## Si/AlAs0.9375Sb0.0625 on GaAs0.9375Sb0.0625(001)
ML-HSE06 + spin-orbit coupling results
remark: this method failed a lab check
hole barrier from the first layer into the second: 0.33 eV

## AlP1−xSbx (x = 0.9375)/In0.25Al0.75As0.75Sb0.25 heterostructure on GaSb(110)
ML-HSE06 + spin-orbit coupling results
remark: this method failed a lab check
hole barrier from the first layer into the second: 0.16 eV

## MgTe/ZnxMg1−xS (x = 0.75) heterostructure on In0.625Al0.375As(110)
ML-HSE06 + spin-orbit coupling results
remark: this method failed a lab check
hole barrier from the first layer into the second: 0.88 eV

## Si1−xGex (x = 0.09375)/Si1−xGex (x = 0.875) heterostructure on Si0.5Ge0.5(001)
ML-HSE06 + spin-orbit coupling results
remark: this method failed a lab check
hole barrier from the first layer into the second: -0.61 eV

## MgS/Si1−xGex (x = 0.40625) heterostructure on GaAs(110)
ML-HSE06 + spin-orbit coupling results
remark: this method failed a lab check
hole barrier from the first layer into the second: -2.39 eV

## Ge1−xSnx (x = 0.125)/AlAs heterostructure on GaAs(001)
ML-HSE06 + spin-orbit coupling results
remark: this method failed a lab check
hole barrier from the first layer into the second: 1.48 eV

## In0.3125Ga0.6875As0.3125Sb0.6875/Al0.9375Ga0.0625P on InP(001)
ML-HSE06 + spin-orbit coupling results
remark: this method failed a lab check
hole barrier from the first layer into the second: 1.31 eV

## Si1−xGex (x = 0.71875)/InxAl1−xP (x = 0.75) heterostructure on GaAs(001)
ML-HSE06 + spin-orbit coupling results
remark: this method failed a lab check
hole barrier from the first layer into the second: 0.83 eV

## In0.125Ga0.875As0.25Sb0.75/AlSb heterostructure on InAs(110)
ML-HSE06 + spin-orbit coupling results
remark: this method failed a lab check
hole barrier from the first layer into the second: 0.31 eV

## Si1−xGex (x = 0.15625)/Si1−xGex (x = 0.6875) heterostructure on Si0.375Ge0.625(001)
ML-HSE06 + spin-orbit coupling results
remark: this method failed a lab check
hole barrier from the first layer into the second: -0.31 eV

## AlxGa1−xAs (x = 0.5)/GaAs1−xPx (x = 0.1875) heterostructure on GaAs(001)
ML-HSE06 + spin-orbit coupling results
remark: this method failed a lab check
hole barrier from the first layer into the second: -0.24 eV

## InAs0.875P0.125/GaSb on In0.625Al0.375As(001)
ML-HSE06 + spin-orbit coupling results
remark: this method failed a lab check
hole barrier from the first layer into the second: -0.72 eV

## InxGa1−xAs (x = 0.125)/MgS1−xTex (x = 0.25) heterostructure on Si0.75Ge0.25(001)
ML-HSE06 + spin-orbit coupling results
remark: this method failed a lab check
hole barrier from the first layer into the second: 1.19 eV

## In0.625Al0.375As/Al0.6875Ga0.3125Sb on InP(001)
ML-HSE06 + spin-orbit coupling results
remark: this method failed a lab check
hole barrier from the first layer into the second: -0.78 eV

## AlAs1−xSbx (x = 0.4375)/Al0.375Ga0.625As0.4375Sb0.5625 heterostructure on Zn0.375Cd0.625Se(001)
ML-HSE06 + spin-orbit coupling results
remark: this method failed a lab check
hole barrier from the first layer into the second: -0.38 eV

## Si1−xSnx (x = 0.125)/Si0.4375Ge0.5Sn0.0625 heterostructure on Si0.75Ge0.25(110)
ML-HSE06 + spin-orbit coupling results
remark: this method failed a lab check
hole barrier from the first layer into the second: -0.25 eV

## In0.5625Al0.1875Ga0.25P/InxAl1−xAs (x = 0.5) heterostructure on GaAs(001)
ML-HSE06 + spin-orbit coupling results
remark: this method failed a lab check
hole barrier from the first layer into the second: -0.46 eV

## InSb/AlAs0.4375Sb0.5625 on InP(001)
ML-HSE06 + spin-orbit coupling results
remark: this method failed a lab check
hole barrier from the first layer into the second: 1.15 eV

## Zn0.8125Mg0.1875Se/In0.5Ga0.5As on InP(001)
ML-HSE06 + spin-orbit coupling results
remark: this method failed a lab check
hole barrier from the first layer into the second: -0.93 eV

## In0.25Al0.125Ga0.625As/InxGa1−xP (x = 0.75) heterostructure on GaAs(001)
ML-HSE06 + spin-orbit coupling results
remark: this method failed a lab check
hole barrier from the first layer into the second: 0.42 eV

## AlxGa1−xP (x = 0.75)/InxGa1−xP (x = 0.6875) heterostructure on GaAs(110)
ML-HSE06 + spin-orbit coupling results
remark: this method failed a lab check
hole barrier from the first layer into the second: -0.39 eV

## In0.125Ga0.875As0.125Sb0.875/In0.625Al0.375As0.5625P0.4375 heterostructure on GaSb(001)
ML-HSE06 + spin-orbit coupling results
remark: this method failed a lab check
hole barrier from the first layer into the second: 0.70 eV

## Si0.6875Ge0.3125/ZnS0.3125Se0.625Te0.0625 on GaAs(001)
ML-HSE06 + spin-orbit coupling results
remark: this method failed a lab check
hole barrier from the first layer into the second: 0.95 eV

## GaN/In0.125Al0.375Ga0.5N heterostructure on AlN(0001)
ML-HSE06 + spin-orbit coupling results
remark: this method failed a lab check
hole barrier from the first layer into the second: 0.07 eV